Surrogate-model predictions for known or invented materials (not calculations).

At the ML-r²SCAN+rVV10 level, La2InN (space group Cmcm) shows a shear modulus of 35 GPa.

At the ML-r2SCAN meta-GGA level, cubic Cs₂NaLuH₆ (space group Fm3̄m, no. 225) shows a shear modulus of 14 GPa.

According to ML-r2SCAN meta-GGA, Co2Pt3Cu (space group P4/mmm) has a shear modulus of 91 GPa.

At the ML-r2SCAN meta-GGA level, triclinic Ru₂Pd₇GaP₃ (space group P1, no. 1) shows a shear modulus of 50 GPa.

At the ML-r²SCAN+rVV10 level, triclinic CdSbTeSCl (space group P1̄, no. 2) shows a shear modulus of 12 GPa.

At the ML-r2SCAN meta-GGA level, KIF2 (space group R-3m) shows a shear modulus of 8 GPa.

At the ML-DFT (PBEsol) level, orthorhombic Hf₂Ga₆SiGe₈ (space group Cmm2, no. 35) shows a shear modulus of 52 GPa.

According to ML-r2SCAN meta-GGA, tetragonal Zr₂MgZn₂ (space group I4/mmm, no. 139) has a shear modulus of 40 GPa.

According to ML-r2SCAN meta-GGA, orthorhombic CaGa₆₃ (space group Fmm2, no. 42) has a shear modulus of 22 GPa.

At the ML-r2SCAN meta-GGA level, orthorhombic Sc₂InGa₂Au (space group Pmm2, no. 25) shows a shear modulus of 49 GPa.

At the ML-r2SCAN meta-GGA level, MoGe (space group P-3) shows a shear modulus of 98 GPa.

According to ML-r2SCAN meta-GGA, V15CuC8 (space group Cm) has a shear modulus of 107 GPa.

According to ML-r2SCAN meta-GGA, tetragonal CaPdAgSb₂ (space group P4/nmm, no. 129) has a shear modulus of 17 GPa.

According to ML-r2SCAN meta-GGA, monoclinic SrMgP₂O₇ (space group P2₁/c, no. 14) has a shear modulus of 42 GPa.

At the ML-r²SCAN+rVV10 level, monoclinic K₂Nd₁₈Te₂₁ (space group C2/m, no. 12) shows a shear modulus of 25 GPa.

At the ML-r2SCAN meta-GGA level, monoclinic Pt₂AlZn₆ (space group C2/m, no. 12) shows a shear modulus of 47 GPa.